Surrogate-model predictions for materials that may not exist

With ML-hybrid DFT (HSE06), we obtain for tetragonal Hg3KNdO6Te2Zn3 (space group I-4m2) (remark: 4f levels left out) a predicted minimum direct band gap with spin-orbit coupling of 1.1 eV.
With ML-hybrid DFT (HSE06), we obtain for tetragonal CuMo2O10Rh2 (space group P4mm) a predicted minimum direct band gap with spin-orbit coupling of 1.3 eV.
Calculations on monoclinic O4SeZr (space group P21/c) with ML-DFT (r2SCAN) yield a predicted minimum direct band gap with spin-orbit coupling of 4.3 eV.
With ML-hybrid DFT (HSE06), we obtain for monoclinic BaBi2LaS6 (space group P21/c) a predicted minimum direct band gap with spin-orbit coupling of 1.4 eV.
Calculations on orthorhombic Cr3Mg3Na8S22Sn6 (space group Pnma) with ML-hybrid DFT (HSE06) yield a predicted minimum direct band gap with spin-orbit coupling of 1.8 eV.
With ML-r²SCAN+rVV10, we obtain for Bi2ZnO4 (space group C2/m) a predicted minimum direct band gap with spin-orbit coupling of 2.4 eV.
With ML-DFT (r2SCAN), we obtain for rhombohedral Ba3Hf3N28Pr6Si12 (space group R-3m) (remark: 4f levels left out) a predicted minimum direct band gap with spin-orbit coupling of 2.3 eV.
Calculations on monoclinic ordered Hg0.5Mg0.5S (space group Cm) with ML-DFT (r2SCAN) yield a predicted minimum direct band gap with spin-orbit coupling of 1.5 eV.
Calculations on triclinic C4H20B20Si4 (space group P-1) with ML-hybrid DFT (HSE06) yield a predicted minimum direct band gap with spin-orbit coupling of 4.4 eV.
With ML-DFT (r2SCAN), we obtain for tetragonal MgS2Sn (space group I-42d) a predicted minimum direct band gap with spin-orbit coupling of 1.7 eV.
Calculations on CaBaSi (space group P21/m) with ML-hybrid DFT (HSE06) yield a predicted minimum direct band gap with spin-orbit coupling of 0.4 eV.
With ML-DFT (r2SCAN), we obtain for rhombohedral AlGa2K9O18Sb6 (space group R-3) a predicted minimum direct band gap with spin-orbit coupling of 3.4 eV.
With ML-r²SCAN+rVV10, we obtain for orthorhombic AlH4NNa4 (space group Imm2) a predicted minimum direct band gap with spin-orbit coupling of 2.6 eV.
Calculations on hexagonal Au6S5Tl4 (space group P-62c) with ML-hybrid DFT (HSE06) yield a predicted minimum direct band gap with spin-orbit coupling of 1.6 eV.
With ML-hybrid DFT (HSE06), we obtain for trigonal Al2F8Sn (space group P-3m1) a predicted minimum direct band gap with spin-orbit coupling of 5.8 eV.
Calculations on cubic Ca3O6Te (space group Fm-3m) with ML-DFT (r2SCAN) yield a predicted minimum direct band gap with spin-orbit coupling of 4.1 eV.